Approximate values: calculated results with some random noise added.

For a system consisting of a ScPt₃/Ge (001) Schottky contact (remark: this method failed its lab check), the approximate r2SCAN with HSE06 band edges electron Schottky barrier is about 0.2 eV.
Going by approximate r2SCAN+rVV10 with HSE06 band edges, the electron Schottky barrier for the TaO₂ (100)/Cu₂CdGeSe₄ (103) contact (remark: this method failed a lab check: a barrier's change between two metals on one substrate) should be -0.53 eV.
For Au(111) on ZrO2(210) (polar orthorhombic hafnia structure), we find the approximate r2SCAN+rVV10 with HSE06 band edges electron Schottky barrier to be about 3.0 eV.
The electron Schottky barrier for Pm-3m ScPd3(110) on P-4m2 InGaP2(100) [zincblende (110)] (remark: this method failed a lab check: a barrier's change between two metals on one substrate), according to approximate r2SCAN+rVV10 with HSE06 band edges, is 0.86 eV.
The electron Schottky barrier obtained with approximate r2SCAN+rVV10 with HSE06 band edges for the Ti₂GaC (0001)/polar orthorhombic ZrO₂ (100) contact (remark: this method failed a lab check: a barrier's change between two metals on one substrate) is about 1.22 eV.
For a Mo₃Ge/Ge (001) Schottky contact, the approximate r2SCAN with HSE06 band edges electron Schottky barrier is 0.33 eV.
In this work, the electron Schottky barrier for the Cu₆Sn₅ (100)/InGaP₂ (100) [zincblende (110)] contact (remark: this method failed a lab check: a barrier's change between two metals on one substrate) at the approximate r2SCAN+rVV10 with HSE06 band edges level is 1.0 eV.
Note that the approximate r2SCAN with HSE06 band edges electron Schottky barrier for Hf5Si3 on Si(001), with segregated As (remark: this method failed its lab check) is about 0.1 eV.
